Estimates, from a fitted model

Columns: ML-estimated band gap [eV]; ML-estimated energy of formation [eV/atom]; ML-estimated volume per atom [Å³]
Tl₂.₀₆Zn₁.₀₂Ge₀.₂₂₈Sn₀.₃₄₂Si₀.₄₁S₄ = 2.34 -0.64 24.6
zinc cadmium sulfide Zn₀.₄₅Cd₀.₅₅S = 2.84 -0.9 22.5
Mg3AsN0.97C0.03 = 1.36 -0.9 15.13
calcium zirconium iron oxide CaZr₀.₉₉₉Fe₀.₀₀₁O₃ = 5.58 -3.7 12.82
As₁.₇₈₂P₀.₀₁₈Al₀.₂₄S₂.₉₆ (Pnma, #62) = 2.19 -0.29 24.0
Cs2NaErBr6 = 5.53 -2.2 35.7
CsSnPS₄ = 2.72 -0.76 28.5
Rb₄K₆Zn₄Ge₄S₁₇ = 3.30 -1.1 26.9
I₂O₇ = 3.11 -0.14 14.39
cesium indium arsenide Cs₃InAs₂ = 1.11 -0.57 41.0
K2SiS3 = 3.75 -1.3 27.0
BaLa₂MgSe₀.₁S₄.₉ = 2.89 -2.3 24.7
Na₂FeSiGe₂Te₇ = 1.00 -0.39 30.1
terbium vanadium bismuth sulfide TbV₂BiS₈ = 1.03 -1.0 22.0
Hg0.9Cd0.1Br2 = 3.27 -0.65 32.3
cesium gadolinium tin sulfide CsGdSnS₄ (P2₁, #4) = 2.89 -1.5 29.1
K₄Pr₃InSn₂Se₁₂ = 1.94 -1.4 29.6
zirconium gold nitride ZrAuN₂ = 1.54 -0.8 13.38
Yb₂O₂SiP₂ = 1.78 -2.3 16.53
Tl0.95Li0.05Cr5Se8 = 0.67 -0.70 20.8
rubidium potassium sulfide RbKS = 2.85 -1.3 34.2
Lu(AlS₂)₃ = 3.26 -1.6 21.0
Ce0.95Gd0.05O2 = 3.20 -3.8 13.31
RbCuZr0.8Ce0.2S3 = 1.39 -1.5 23.1
vanadium tungsten oxide VWO₅ = 1.60 -2.3 13.59
BaPr2S4 = 2.72 -2.4 25.9
Ca12Zr2ReTeS17 = 1.61 -2.1 23.5
Sb2Se2.5S0.5 = 1.19 -0.26 26.6
gadolinium chromium iron sulfide Gd₂CrFeS₆ = 0.70 -1.5 19.17
KSmGeO₄ (P2₁, #4) = 5.19 -2.8 15.47
tin indium sulfide Sn₀.₉In₀.₁S = 1.10 -0.49 24.7
Cs₃Nb₉Mo₀.₁₆Te₃.₈₄O₃₂ = 3.30 -2.4 15.44